Estimated by a model fitted to DFT

Compound & System & Theory & E$_{b}$ for Br$_\text{O}$′ + V$_\text{O}$′′ -> (Br$_\text{O}$-V$_\text{O}$)′′′ (energy released on pairing) [eV] \\
\hline
monoclinic HfO$_{2}$ & complex of an O-site vacancy and a Br dopant on an O site & estimated HSE & 0.95 \\